Surrogate-model predictions

We ran ML-predicted r²SCAN+rVV10 on Im-3m W(110) on Cmcm Ta3N5(001) (remark: this method failed a lab check: work of separation) and found that its interfacial work of separation is 3.45 J/m².